Neural-network predictions for real and hypothetical materials (not first-principles results)

ML-r²SCAN run on Sn (Fd-3m), beryllium dissolved at low concentration finished: heat of solution from its element = 1.37 eV